# Learned estimates of DFT results for materials that may not exist

ML-r2SCAN meta-GGA run on Sc4InN2Ca (P-6m2) finished: D(EF) = 0.464 per eV per atom
ML-r2SCAN meta-GGA run on AgGa6Al12 (P2) finished: reflectivity at 633 nm = 87.4 %
ML-r²SCAN+rVV10 run on VAg3P3 (Cmcm) finished: magnitude of the spin polarisation P at the Fermi energy = 0.7 %
ML-r2SCAN meta-GGA run on CaGd2Pt2 (I4/mmm) finished: reflectivity at the dip wavelength = 30.2 %
ML-r2SCAN meta-GGA run on SrAl4AgAuS8 (P21) finished: equivalent Debye temperature for the first phonon frequency moment = 455 K
ML-r2SCAN meta-GGA run on Ca5AuSn2 (Immm) finished: absorptive part of the interband relative permittivity at 3 eV = 8.1
ML-r²SCAN with HSE06 band edges run on Mg2CdTe2S (Cmc21), Mg on Cd's site, in the growth that favours it most (remark: further charges may be stable) finished: defect formation energy ΔHD,q (q = 0, EF = EV) = 0.05 eV
ML-r²SCAN with spin–orbit coupling run on RbHgBr2Cl (Cc) finished: linear spin-splitting coefficient of the conduction band = 0.0947 eV Å
ML-r2SCAN meta-GGA run on Ni5TlP (P4/mmm) finished: absorptive part of the interband relative permittivity at 1.25 eV = 43.2
ML-r²SCAN+rVV10 run on C14H16P4 (P-1) finished: electron density-of-states effective mass = 3.8 m_0
ML-r²SCAN+U and HSE06 run on BaGeSi2O7 (Cmcm) finished: total infrared absorption intensity = 7730 km/mol
ML-r²SCAN+U run on La8Ta6SiTeO32 (P1) finished: maximum phonon gap width Δω_max = 55 cm-1
ML-r2SCAN meta-GGA run on Sr2Sc3AlGa8B15 (P4/mmm) finished: Young's modulus = 196 GPa
ML-r2SCAN meta-GGA run on Sr4Ga3N (Pmm2) finished: width of the hyperbolic region = 0.059 eV
ML-r2SCAN meta-GGA run on FeCu2F8 (I422) finished: longitudinal piezoelectric d constant maximised over direction = 0.6 pC/N
ML-r2SCAN meta-GGA run on NaRuF6 (P1), at 300 K finished: volumetric heat capacity at constant volume = 2.42 MJ/(m³ K)